# Estimates from a network trained on simulations for real and hypothetical materials

PtZn₇Ge₈As₁₂P₄ [P1, no. 1] by ML-r2SCAN meta-GGA → bulk modulus 74 GPa
Ca₂Ni₃Zn [P6₃/mmc, no. 194] by ML-r2SCAN meta-GGA → bulk modulus 86 GPa
BaZnP₁₄ [Pnma, no. 62] by ML-r2SCAN meta-GGA → bulk modulus 34.0 GPa
BaCa₃Ir₄Se₁₂ [I4̄m2, no. 119] by ML-r2SCAN meta-GGA → bulk modulus 70 GPa